These notes report only estimates from a machine-learned model of what the named methods would give, not calculations or measurements. Some random noise has been added.

Entry for the Al_i defect placed at the Lu-on-Si(110) interface (remark: an idealized interface): ML-r2SCAN interface segregation energy (referenced to the dopant inside the semiconductor, negative if the best interface site attracts it) = about -3.28 eV.
For one Bi atom in place of a host Si atom at the Si(001) face beneath a layer of PdGa5 (remark: an idealized interface), we find the ML-r2SCAN segregation energy (negative when the best interface site is more stable than a site inside the semiconductor) to be -1.6 eV.
As for an extra Pd atom between lattice sites at the junction of BaSi (relaxed from COD 2311051) and Ge(111) (remark: an idealized interface), the interfacial segregation energy (energy at the preferred interface site, taking the semiconductor interior as zero) with ML-r2SCAN comes out at about -2.0 eV.
If ML-r2SCAN is used for the Li_i defect at the Si(111) face beneath a layer of Hf5Si3 (remark: an idealized interface), the resulting interface segregation energy is -0.39 eV.
